Rough figures, taken from calculations and perturbed at random

formula & symmetry & system & theory & remark & result \\
\hline
hexagonal La2O3 & - & Si occupying one La site directly beside an interstitial H atom & approximate HSE06 & - & binding energy (positive if they attract) (Si_La(-1) + H_i(-1) → Si_La–H_i(-2)) -0.1 eV \\
wurtzite BeO & - & nearest-neighbor pair of the Be vacancy and B replacing a Be atom & approximate HSE06 & some electrons of B_Be–v_Be(-5) may be the host's own; B_Be–v_Be(-5) may not be converged & binding energy (positive if they attract) (B_Be(-3) + v_Be(-2) → B_Be–v_Be(-5)) -2.21 eV \\
anatase TiO2 & - & nearest-neighbour pair of Nb at a site normally held by Ti and a single Ti vacancy & approximate HSE06 & the host may rearrange around Nb_Ti–v_Ti(0); the host may rearrange around v_Ti(0) & E_B (neutral) 1.64 eV \\
beta-Ga2O3 & C2/m & H_i-O_i pair & approximate HSE06 & - & binding energy at E_F = the host's own trapped hole's level -0.24 eV \\
wurtzite GaN & P63mc & Li replacing a Ga atom next to Si in place of one Ga atom & approximate HSE06 & - & binding energy of the pair in charge state -1 1.15 eV \\
monoclinic ZrO2 & - & Cl on O's site next to Mg on Zr's site & approximate HSE06 & - & binding energy when E_F lies at mid-gap 1.9 eV \\
low quartz (SiO2) & - & Sn on the Si site next to a V_Si vacancy & approximate HSE06 & Sn_Si–v_Si(-2) can rearrange into a lower defect; Sn_Si–v_Si(-2) may not be converged; Sn_Si–v_Si can rearrange into a lower defect; the host may rearrange around v_Si(-2) & association energy for Sn_Si(0) + v_Si(-2) → Sn_Si–v_Si(-2) 1.73 eV \\
monoclinic HfO2 & - & Cu interstitial beside Si at a Hf site & approximate HSE06 & - & binding energy (positive if they attract) (Si_Hf(0) + Cu_i(+1) → Si_Hf–Cu_i(+1)) 1.28 eV \\
silicon & - & 1NN complex of one Ga atom in place of a host Si atom with a single Sn atom replacing Si & approximate HSE06 & - & complex binding energy for total charge 0 0.21 eV \\
cubic diamond (C) & - & Be on C's site next to Mg on C's site & approximate HSE06 & - & binding energy in the neutral charge state 6.8 eV \\
Si2N2O & Cmc21 & N_O-O_N pair & approximate HSE06 & - & stabilization energy of the pair in N_O(-1) + O_N(-1) → N_O–O_N(-2) 0.2 eV \\
alpha-Al2O3 & R-3c & nearest-neighbor pair of substitutional Hf on the Al sublattice and C substituting for O & approximate HSE06 & C_O–Hf_Al(+7) may not be converged; the host may rearrange around C_O–Hf_Al(+7); C_O(+6) may not be converged & binding energy (positive if they attract) (C_O(+6) + Hf_Al(+1) → C_O–Hf_Al(+7)) -2 eV \\
sphalerite-type CdTe & - & As replacing a Te atom paired with Cl in place of one Te atom & approximate HSE06 & - & binding energy evaluated at the conduction band's bottom 0.39 eV \\
4H-SiC & P63mc & single Mg atom replacing Si paired with H at an interstitial site at nearest-neighbour distance & approximate HSE06 & - & binding energy for Mg_Si(0) + H_i(+1) → Mg_Si–H_i(+1) 1.81 eV \\
rhombohedral LaAlO3 & - & 1NN complex of substitutional N on the O site with a single F atom replacing O & approximate HSE06 & the host may rearrange around F_O–N_O(+3); the host may rearrange around N_O(+2) & binding energy (positive if they attract) (F_O(+1) + N_O(+2) → F_O–N_O(+3)) -0.23 eV \\
crystalline InGaZnO4, with Ga and Zn ordered in rows & - & Al-on-Zn substitution paired with a single F atom replacing O at nearest-neighbour distance & approximate HSE06 & - & neutral binding energy -0.06 eV \\
bixbyite Sc2O3 & - & first-neighbour pair formed by the Mg-on-Sc substitution and one F atom in place of a host O atom & approximate HSE06 & a level of F_O–Mg_Sc(-2) may be missing & binding energy of the complex formed via F_O(-1) + Mg_Sc(-1) → F_O–Mg_Sc(-2) -0.44 eV \\
wurtzite ZnO & - & first-neighbour pair formed by Cu occupying one Zn site and an interstitial H atom & approximate HSE06 & - & association energy for Cu_Zn(0) + H_i(+1) → Cu_Zn–H_i(+1) 0.16 eV \\
zinc-blende ZnTe & - & N replacing a Te atom next to a V_Zn vacancy & approximate HSE06 & N_Te–v_Zn(+1) can rearrange into a lower defect; the host may rearrange around N_Te–v_Zn(+1); N_Te–v_Zn can rearrange into a lower defect & complex binding energy, N_Te(-1) + v_Zn(0) + 2 h⁺ → N_Te–v_Zn(+1) 0.72 eV \\
zinc-blende GaAs & F-43m & H_i defect paired with O occupying one As site at nearest-neighbour distance & approximate HSE06 & - & neutral complex dissociation energy 2.69 eV \\
Hf0.5Zr0.5O2 in hafnia's polar orthorhombic form, with Hf and Zr in alternate (001) planes & - & Si on Hf's site next to a vacancy of Zr & approximate HSE06 & Si_Hf–v_Zr(-4) may not be converged; Si_Hf–v_Zr can rearrange into a lower defect; v_Zr can rearrange into a lower defect & pair binding energy for a Fermi level at mid-gap 1.94 eV \\
CuAu-I ordered InGaAs2 & - & Si atom occupying a Ga site paired with a Si atom occupying an In site, an ordered alloy & approximate HSE06 & Si_Ga–Si_In(+2) can rearrange into a lower defect & pair binding energy (Si_Ga(+1) + Si_In(+1) → Si_Ga–Si_In(+2)) -0.5 eV \\
hafnon, HfSiO4 & - & La_Hf-Y_Hf complex & approximate HSE06 & - & binding energy (attraction positive) for La_Hf(+1) + Y_Hf(-1) → La_Hf–Y_Hf(0) -0.13 eV \\
beta-Si3N4 & - & empty Si lattice site immediately neighbouring Hf occupying one Si site & approximate HSE06 & Hf_Si–v_Si(0) can rearrange into a lower defect; the host may rearrange around Hf_Si–v_Si(0); Hf_Si–v_Si can rearrange into a lower defect; v_Si can rearrange into a lower defect & binding energy (positive if they attract) (between neutral defects) 1.63 eV \\
bulk hexagonal BN & - & N on B's site next to interstitial H & approximate HSE06 & some electrons of N_B–H_i(-3) may be the host's own; N_B–H_i(-3) may not be converged; the host may rearrange around N_B(-1) & binding energy when E_F lies at the conduction band's bottom 2.71 eV \\
quartz-type GeO2 & - & F_O-H_i pair & approximate HSE06 & - & stabilization energy of the pair in F_O(+1) + H_i(+1) → F_O–H_i(+2) -0.13 eV \\